Machine-learning estimates, not calculations

According to estimated r2SCAN+rVV10, a rutile IrO₂(110)/CsCl-type TmTl(110) stack has a work of separation of 4.02 J/m².
According to estimated r2SCAN+rVV10, Fd-3m ScNi2(111) on P4/nmm LaCuOSe(102) (remark: this method failed a lab check: work of separation) has a work of separation of 1.59 J/m².
According to estimated r2SCAN+rVV10, a cubic LiBr(100)/rock-salt NiO(100) stack has a work of separation of 0.5 J/m².
At the estimated r2SCAN+rVV10 level, a WC-type ZrTe(11-20)/cubic V₃Si(110) stack shows a work of separation of 2.86 J/m².